Machine-learning estimates, not calculations

1. AuSn(10-10) on NdPt2(100): ML-estimated r2SCAN+rVV10 work of separation 2.46 J/m²
2. P6/mmm FeSn(0001) on P6/mmm SrPd5(0001): ML-estimated r2SCAN+rVV10 work of separation 3.82 J/m²
3. TiGa3(101) on CaGeN2(110): ML-estimated r2SCAN+rVV10 (remark: this method failed a lab check: work of separation) work of separation 2.08 J/m²
4. Pm-3m LaAlO3(100) on I-42m Ag2ZnSnS4(001): ML-estimated r2SCAN+rVV10 work of separation 0.94 J/m²
5. Fm-3m Al(100) on Pnnm InS(100): ML-estimated r2SCAN+rVV10 (remark: this method failed a lab check: work of separation) work of separation 0.64 J/m²
6. Sc5Ge3(0001) on BaAgP(0001): ML-estimated r2SCAN+rVV10 (remark: this method failed a lab check: work of separation) work of separation 1.64 J/m²
7. AlN(10-10) on AgScO2(01-12): ML-estimated r2SCAN+rVV10 work of separation 1.58 J/m²
8. Ni3Se2(01-12) on MgPd(110): ML-estimated r2SCAN+rVV10 work of separation 1.17 J/m²